Values estimated by a neural network.

1. RhCo4Nb (F-43m): ML-DFT-r2SCAN ε″ (interband, 1 eV) 63
2. AuTi4NSb (Cmcm): ML-DFT-r2SCAN ε″ (interband, 1 eV) 37.5
3. Bi3Ag2Na2 (Cmcm): ML-DFT-r2SCAN ε″ (interband, 1 eV) 26.5
4. AuPt16Ni4Mg3 (R-3m): ML-DFT-r2SCAN ε″ (interband, 1 eV) 57
5. FeTi7Sc21Ge28 (Pc): ML-DFT-r2SCAN ε″ (interband, 1 eV) 31.8
6. AuRh6Cu5Al3Zr6 (P-3m1): ML-DFT-r2SCAN ε″ (interband, 1 eV) 33.2
7. PtZnTe3 (Fm-3m): ML-r2SCAN+rVV10 ε″ (interband, 1 eV) 22.8
8. Sc2CZr (P4/mmm): ML-DFT-r2SCAN ε″ (interband, 1 eV) 24.0
9. SrOIn2 (P-1): ML-DFT-r2SCAN ε″ (interband, 1 eV) 17.5
10. Ga2Rh8Ge (C2/m): ML-DFT-r2SCAN ε″ (interband, 1 eV) 64
11. Se2Ni3Ga (P63/mmc): ML-DFT-r2SCAN ε″ (interband, 1 eV) 24.5
12. Ni2CuTa (P4/nmm): ML-DFT-r2SCAN ε″ (interband, 1 eV) 32.2
13. Pt3La2Rh3 (Immm): ML-DFT-r2SCAN ε″ (interband, 1 eV) 46.2
14. TaSc4Pt (F-43m): ML-DFT-r2SCAN ε″ (interband, 1 eV) 35.0
15. Cu2RhLa2 (C2/m): ML-DFT-r2SCAN ε″ (interband, 1 eV) 33.8
16. La2GeSb (Cmcm): ML-r2SCAN+rVV10 ε″ (interband, 1 eV) 13.8
17. Au2Sn4Cu5AlBa3 (Cmcm): ML-DFT-r2SCAN ε″ (interband, 1 eV) 27.5
18. Al3GaRu2Sc2 (Cm): ML-DFT-r2SCAN ε″ (interband, 1 eV) 32.2
19. AlAu3La3 (C2/m): ML-DFT-r2SCAN ε″ (interband, 1 eV) 40.1
20. Sc3Mg2 (P4/mbm): ML-DFT-r2SCAN ε″ (interband, 1 eV) 32.5
21. MgY3Zr4 (P4/mmm): ML-DFT-r2SCAN ε″ (interband, 1 eV) 39.4
22. Al5In (Cmmm): ML-DFT-r2SCAN ε″ (interband, 1 eV) 48.6
23. AlZn4Cu (I4/mcm): ML-DFT-r2SCAN ε″ (interband, 1 eV) 60
24. V3Fe3B2Pt3W8 (C2): ML-DFT-r2SCAN ε″ (interband, 1 eV) 58